Output of a DFT surrogate for real and hypothetical materials:

[ML-r2SCAN+U] RaMn3V2O8(OH)2 in C2/c: splitting between the top valence band and the next same-spin band = 0.02 eV
[ML-r2SCAN+U] PrVO3 in P21/c: splitting between the top valence band and the next same-spin band = 0.00 eV